Values estimated by a neural network for materials that may not exist (not first-principles results):

ML-r2SCAN+rVV10 with HSE06 band edges run on SrSc12S19 in P63/mmc, interstitial Sc, in the growth that favours it most (remark: further charges may be stable) finished: defect formation energy of the 0 charge state for EF at the valence band edge = 2.1 eV
ML-r2SCAN with HSE06 band edges run on CaSc2O4 in Pnma, Sc_i center, optimal growth conditions for forming the defect (remark: further charges may be stable) finished: defect formation energy of the 0 charge state for EF at the valence band edge = 6.5 eV
ML-r2SCAN+rVV10 with HSE06 band edges run on SbOF in Pnma, Ge_Sb center, optimal growth conditions for forming the defect (remark: further charges may be stable) finished: defect formation energy of the 0 charge state for EF at the valence band edge = 1.8 eV
ML-r2SCAN with HSE06 band edges run on Al2S3 in R32, V_S center, optimal growth conditions for forming the defect (remark: further charges may be stable) finished: defect formation energy of the 0 charge state for EF at the valence band edge = 2.1 eV
ML-r2SCAN+rVV10 with HSE06 band edges run on InSbS3 in Pnma, Te_Sb center, optimal growth conditions for forming the defect (remark: further charges may be stable) finished: defect formation energy of the 0 charge state for EF at the valence band edge = 0.9 eV
ML-r2SCAN+rVV10 with HSE06 band edges run on AlN in F-43m, Mg on Al's site, in the growth that favours it most (remark: further charges may be stable) finished: defect formation energy of the 0 charge state for EF at the valence band edge = 2.4 eV
ML-r2SCAN with HSE06 band edges run on ZnO in P63mc, Cl_O center, optimal growth conditions for forming the defect (remark: further charges may be stable) finished: defect formation energy of the 0 charge state for EF at the valence band edge = 0.9 eV
ML-r2SCAN with HSE06 band edges run on K4HfO4 in P-1, K_i center, optimal growth conditions for forming the defect (remark: further charges may be stable) finished: defect formation energy of the 0 charge state for EF at the valence band edge = 1.6 eV
ML-r2SCAN with HSE06 band edges run on Ca3Zr2O7 in Cmc21, Cl on O's site, in the growth that favours it most (remark: further charges may be stable) finished: defect formation energy of the 0 charge state for EF at the valence band edge = 2.2 eV
ML-r2SCAN with HSE06 band edges run on MgHgZn2S4 in I-42m, Al on Zn's site, in the growth that favours it most (remark: further charges may be stable) finished: defect formation energy of the 0 charge state for EF at the valence band edge = 1.2 eV
ML-r2SCAN+rVV10 with HSE06 band edges run on C14H10Hg2S2 in P-1, C on Hg's site, in the growth that favours it most (remark: further charges may be stable) finished: defect formation energy of the 0 charge state for EF at the valence band edge = 2.1 eV